Calculated results with some random noise added

beta-Ga2O3 (C2/m), Si_Ga-V_Ga complex
functional: approximate HSE06
remark: Si_Ga–v_Ga can rearrange into a lower defect; v_Ga can rearrange into a lower defect
binding energy for all-neutral constituents: 2.99 eV